# Predictions of a model fitted to DFT for materials that may not exist

[ML-r2SCAN+rVV10 with HSE06 band edges] P4/nmm NdOCl(001) on F-43m CdTe(111)B (remark: 4f levels left out): E_v(film) - E_v(substrate) = -2.8 eV
[ML-r2SCAN+U] Li₄CoPbO₄ [P1, No. 1]: conduction-band effective mass = 1.4 m_e
[ML-HSE06 hybrid DFT] ScTi₄N₅ [I4/m, No. 87]: predicted band-gap energy = 0.0 eV
[ML-r2SCAN meta-GGA] V₄FeAs₃O₁₆ [C222₁, No. 20]: incompressibility = 89 GPa
[ML-r2SCAN meta-GGA] V₂ZnAl [P4/mmm, No. 123], (101) slab: work function = 4.1 eV
[ML-r2SCAN meta-GGA] Ga₂Ag₁₀HgS₈ [P2₁/c, No. 14]: electronic part of the relative permittivity (ε_el) = 9
[ML-r2SCAN+rVV10] bilayer PdTeSb (remark: this method failed a lab check): ideal work of separation = 0.61 J/m^2
[ML-r2SCAN meta-GGA] InTaO₄ [P2/c, No. 13], (111̄) slab, from the bulk band edges: IP = 7.7 eV
[ML-r2SCAN meta-GGA] CsUTa₂O₇F₃ [P1, No. 1]: incompressibility = 48 GPa
[an ML model of a dielectric-dependent hybrid+SOC] SrTiO₃/BaHf₀.₂₅Ge₀.₇₅O₃ heterojunction, (001) orientation, at the in-plane lattice constant of PrScO₃ (remark: this method failed a lab check): E_v(first layer) - E_v(second layer) = 0.4 eV
[ML-r2SCAN with HSE06 band edges] ScIn₃ contact to CdZnTe₂(001) (remark: this method failed a lab check): n-type SBH = 0.3 eV
[ML-r2SCAN meta-GGA] TiAl₂ contact to InGaAs₂(001): interfacial energy = 0.8 J/m^2